Surrogate-model predictions

crystal; functional; remark; interface separation energy [J m⁻²]
Im-3m Ta(111) on R-3m RbHoSe2(10-14); surrogate r²SCAN+rVV10; this method failed a lab check: work of separation; 1.4
AgAlSe2(110) (I-42d) deposited on Si3Ge(210) (P-4m2) [diamond structure (310)]; surrogate r²SCAN+rVV10; -; 1.4